Surrogate-model predictions

ML-estimated r²SCAN+rVV10 gives the BaMoO3(110)/K2Te(110) interface (remark: this method failed a lab check: work of separation) a work per unit area to separate the interface into two free surfaces of 0.75 J m-2. ML-estimated r²SCAN+rVV10 gives the V5Si3(101)/ZnSiO3(100) interface (remark: this method failed a lab check: work of separation) a work per unit area to separate the interface into two free surfaces of 2.58 J m-2. ML-estimated r²SCAN+rVV10 gives the Ni(110)/La2SiO5(100) interface (remark: this method failed a lab check: work of separation) a work per unit area to separate the interface into two free surfaces of 1.54 J m-2. ML-estimated r²SCAN+rVV10 predicts that Pm-3m Fe4N(100) on Pnma PtSi(100) has a work per unit area to separate the interface into two free surfaces of 3.95 J m-2. ML-estimated r²SCAN+rVV10 gives the BAs(110)/MgPdF6(01-12) interface a work per unit area to separate the interface into two free surfaces of 1.71 J m-2. ML-estimated r²SCAN+rVV10 predicts that the Cr3C2(001)/Zr3O(10-11) interface has a work per unit area to separate the interface into two free surfaces of 3.91 J m-2. ML-estimated r²SCAN+rVV10 gives the Ta2AlC(0001)/GaP(110) interface (remark: this method failed a lab check: work of separation) a work per unit area to separate the interface into two free surfaces of 3.39 J m-2. ML-estimated r²SCAN+rVV10 gives the SrIn2P2(0001)/ZnAl2S4(111) interface a work per unit area to separate the interface into two free surfaces of 1.32 J m-2. ML-estimated r²SCAN+rVV10 predicts that the CuBr(110)/BaTe2(112) interface has a work per unit area to separate the interface into two free surfaces of 0.58 J m-2. ML-estimated r²SCAN+rVV10 predicts that the Zr2Se(010)/KDyS2(0001) interface (remark: this method failed a lab check: work of separation) has a work per unit area to separate the interface into two free surfaces of 0.33 J m-2. ML-estimated r²SCAN+rVV10 gives the LaSF(001)/OsP2(101) interface a work per unit area to separate the interface into two free surfaces of 1.28 J m-2. ML-estimated r²SCAN+rVV10 predicts that the Co2AlSi2(0001)/Cd(0001) interface has a work per unit area to separate the interface into two free surfaces of 1.34 J m-2. ML-estimated r²SCAN+rVV10 gives P63/mmc C(0001) on I4/mcm Ir3Si(001) a work per unit area to separate the interface into two free surfaces of 0.54 J m-2. ML-estimated r²SCAN+rVV10 predicts that P63/mmc V2AlC(0001) on Fm-3m PbS(110) (remark: this method failed a lab check: work of separation) has a work per unit area to separate the interface into two free surfaces of 2.77 J m-2. ML-estimated r²SCAN+rVV10 gives the cubic GeTe(100)/ZnSnAs2(100) interface a work per unit area to separate the interface into two free surfaces of 0.83 J m-2. ML-estimated r²SCAN+rVV10 predicts that the Ti5Te4(110)/hexagonal NbN(10-12) interface has a work per unit area to separate the interface into two free surfaces of 1.98 J m-2. ML-estimated r²SCAN+rVV10 gives the Ti(0001)/HfO2(−111) (baddeleyite type) interface (remark: this method failed a lab check: a work of adhesion's change between two substrates) a reversible work per unit area to separate the interface into two free surfaces of 2.55 J m-2. ML-estimated r²SCAN+rVV10 gives Pnma NiGe(011) on P-3m1 Ni2In3(10-10) a work per unit area to separate the interface into two free surfaces of 2.66 J m-2. ML-estimated r²SCAN+rVV10 predicts that the CoAl(110)/cubic SrZrO3(100) interface (remark: this method failed a lab check: work of separation) has a work per unit area to separate the interface into two free surfaces of 1.7 J m-2. ML-estimated r²SCAN+rVV10 predicts that the BaSnF6(10-10)/La2SiO5(100) interface has a work per unit area to separate the interface into two free surfaces of 0.89 J m-2. ML-estimated r²SCAN+rVV10 predicts that the ScNi2(110)/MgSb2O6(001) interface (remark: this method failed a lab check: work of separation) has a work per unit area to separate the interface into two free surfaces of 4.62 J m-2. ML-estimated r²SCAN+rVV10 gives the K2MgH4(001)/NdOBr(001) interface a work per unit area to separate the interface into two free surfaces of 0.21 J m-2. ML-estimated r²SCAN+rVV10 predicts that P63/mcm Ti5Si3(10-10) on Pm-3m Po(100) has a work per unit area to separate the interface into two free surfaces of 2.49 J m-2. ML-estimated r²SCAN+rVV10 predicts that the TiAlN2(110) [rock salt (100)]/SiO2(100) [P41212] interface (remark: this method failed a lab check: work of separation) has a work per unit area to separate the interface into two free surfaces of 2.32 J m-2. ML-estimated r²SCAN+rVV10 predicts that the HfW2(100)/SrGa4(112) interface has a work per unit area to separate the interface into two free surfaces of 3.27 J m-2. ML-estimated r²SCAN+rVV10 gives the Mg(0001)/CaTi2O4(021) interface a work per unit area to separate the interface into two free surfaces of 2.07 J m-2. ML-estimated r²SCAN+rVV10 gives the Th(110)/TaN(11-20) [P-6m2] interface a work per unit area to separate the interface into two free surfaces of 4.06 J m-2. ML-estimated r²SCAN+rVV10 predicts that Cmcm HfTe5(010) on P6/mmm YbSi2(11-20) has a work per unit area to separate the interface into two free surfaces of 0.55 J m-2. ML-estimated r²SCAN+rVV10 predicts that Fm-3m Pd(111) on Fm-3m Ir(110) has a work per unit area to separate the interface into two free surfaces of 4.41 J m-2. ML-estimated r²SCAN+rVV10 predicts that the FePt(100)/Cs2P3(001) interface (remark: this method failed a lab check: work of separation) has a work per unit area to separate the interface into two free surfaces of 0.43 J m-2. ML-estimated r²SCAN+rVV10 predicts that the TaN(10-10) [P-62m]/CaCN2(11-20) interface (remark: this method failed a lab check: work of separation) has a work per unit area to separate the interface into two free surfaces of 1.62 J m-2. ML-estimated r²SCAN+rVV10 predicts that the HoTl(110)/AgInTe2(110) interface (remark: this method failed a lab check: work of separation) has a work per unit area to separate the interface into two free surfaces of 1.36 J m-2.